Surrogate-model predictions

P-6m2 WC(11-20) on I4/mcm W5Si3(101) / ML-r2SCAN+rVV10 / interface separation energy: 5.5 J m-2